Approximate values from a learned model for known or invented materials.

crystal & space group & theory & cohesive energy [eV/atom] \\
\hline
Ta$_2$VO$_2$PtAl$_2$P & I$\bar{4}$m2 & ML-r2SCAN & 6.19 \\
barium gold arsenide Ba$_2$AuAs$_2$ & C2/m & ML-r2SCAN & 3.81 \\
MgScGa$_2$Mo$_2$ intermetallic & P$\bar{3}$m1 & ML-r2SCAN & 4.03 \\
LaPt$_2$Ag$_2$ intermetallic & I4/mmm & ML-r2SCAN & 4.81 \\